Estimates for ideal, clean interfaces

{"formula": "413 MAX phase AlTi₄N₃ (0001) on tetragonal ZrAl₃ (101)", "xc": "ML-predicted r2SCAN+rVV10", "work of separation [J/m²]": 3.71}
{"formula": "Fm-3m Al(111) on R3m Ga3PO7(11-20)", "xc": "ML-predicted r2SCAN+rVV10", "remark": "this method failed a lab check: work of separation", "work of separation [J/m²]": 2.44}
{"formula": "cubic YZn (110) on cubic YB₆ (111)", "xc": "ML-predicted r2SCAN+rVV10", "work of separation [J/m²]": 2.31}
{"formula": "F-43m NiMnSb(110) on F-43m TiPtGe(110)", "xc": "ML-predicted r2SCAN+rVV10", "remark": "this method failed a lab check: work of separation", "work of separation [J/m²]": 3.54}